{"compound": "Ga6Ca5O14", "space_group": "Cmc2_1, #36", "system": "Ni atom occupying a Ga lattice site", "method": "ML-HSE06", "remark": "further charges may be stable", "trap level E_t − E_v (0/-1) [eV]": 2.27}
{"compound": "GaNaK2F6", "space_group": "Fm-3m, #225", "method": "ML-r2SCAN and HSE06", "static relative permittivity": 6.9}
{"compound": "GaF3(10-14)/KMgF3(100)", "method": "ML-r2SCAN+rVV10", "remark": "this method failed a lab check", "work of separation [J m-2]": 0.80}
{"compound": "Nb2AlC(0001) on top of CaZrO3(001), coincidence cell 2", "method": "ML-r2SCAN+rVV10 with HSE06 band edges", "remark": "this method failed a lab check", "Φ_Bn [eV]": 0.90}
{"compound": "La2GeO7C", "space_group": "P-1, #2", "method": "ML-r2SCAN", "hole effective mass [m_e]": 4.2}
{"compound": "LaGa2/Si(111) Schottky junction, with segregated Sr", "method": "ML-r2SCAN with HSE06 band edges", "remark": "this method failed a lab check", "Φ_Bn [eV]": 0.40}
{"compound": "Mg5Ga2/Si(111) Schottky junction, with segregated Se", "method": "ML-r2SCAN", "energy per unit interface area [J m-2]": 0.10}
{"compound": "Ge41Sb13Te28S18 glass (at.%)", "method": "an ML model of a learned potential", "mass per unit volume [g/cm^3]": 4.96}
{"compound": "ordered AgGa0.5Al0.5O2", "space_group": "P-3m1, #164", "system": "Sr atom occupying an Ag lattice site", "method": "ML-r2SCAN with HSE06 band edges", "remark": "further charges may be stable", "trap level E_t − E_v (+1/0) [eV]": 2.40}
{"compound": "(MgO)0.467(SiO2)0.335(Al2O3)0.108(B2O3)0.09 glass", "method": "ML-r2SCAN+rVV10", "remark": "a learned potential made the glass", "density (d) [g/cm^3]": 2.72}
{"compound": "Fe4LuGdI16", "space_group": "I4_1/amd, #141", "method": "ML-r2SCAN+U+rVV10", "effective mass of electrons [m_e]": 9.5}
{"compound": "(HfO2)0.806(BaO)0.118(La2O3)0.043(Al2O3)0.032 glass", "method": "ML-r2SCAN+rVV10", "remark": "a learned potential made the glass", "density (d) [g/cm^3]": 8.26}